{"formula": "CsRbCdSiSe4", "sg": "I222", "xc": "ML-r²SCAN+rVV10", "shear modulus G [GPa]": 10.8}
{"formula": "Sc2Nb2Pd2Ru4Rh", "sg": "P4/mmm", "xc": "ML-r2SCAN", "shear modulus G [GPa]": 91}
{"formula": "La5Si3Te3S4", "sg": "I4/m", "xc": "ML-r2SCAN", "shear modulus G [GPa]": 30.7}
{"formula": "LiAl2Ti2NbO10", "sg": "Amm2", "xc": "ML-r2SCAN", "shear modulus G [GPa]": 75}
{"formula": "Zr2GaCu4PdAu4", "sg": "C2/m", "xc": "ML-r2SCAN", "shear modulus G [GPa]": 45.2}
{"formula": "Mn2RhAu", "sg": "P4/nmm", "xc": "ML-r2SCAN", "shear modulus G [GPa]": 59}
{"formula": "LiInCl4", "sg": "C2/m", "xc": "ML-r2SCAN", "shear modulus G [GPa]": 8.8}
{"formula": "Ba2InNbO6", "sg": "P3m1", "xc": "ML-r²SCAN+rVV10", "shear modulus G [GPa]": 79}
{"formula": "Li2Mn4ZnFeO11", "sg": "Pm", "xc": "ML-r²SCAN+U", "shear modulus G [GPa]": 64}
{"formula": "Cu2NiSnSe4", "sg": "C2", "xc": "ML-r2SCAN", "shear modulus G [GPa]": 24.5}
{"formula": "Ca3YbFeCu4Ni3", "sg": "P-1", "xc": "ML-r2SCAN", "shear modulus G [GPa]": 32.8}
{"formula": "GeRh4Cu", "sg": "P-6m2", "xc": "ML-r2SCAN", "shear modulus G [GPa]": 84}
{"formula": "LiBeSc5Hf2N8", "sg": "P3m1", "xc": "ML-r2SCAN", "shear modulus G [GPa]": 151}
{"formula": "Fe3RuAl4", "sg": "P4/mmm", "xc": "ML-r2SCAN", "shear modulus G [GPa]": 91}
{"formula": "Ca3Ni6Al2", "sg": "Im-3m", "xc": "ML-r2SCAN", "shear modulus G [GPa]": 47.4}
{"formula": "La5Cu2Si10Rh9", "sg": "P6/mmm", "xc": "ML-r²SCAN+rVV10", "shear modulus G [GPa]": 72}